Rough figures, taken from calculations and perturbed at random

approximate HSE06 run on wurtzite GaN, Sn substituting for Ga next to a missing Ga atom finished: binding energy (Fermi level at mid-gap) = 1.2 eV
approximate HSE06 run on ferroelectric orthorhombic HfO2, C on O's site next to Ti on Hf's site finished: transition level above valence band (+2/-2) = 3.45 eV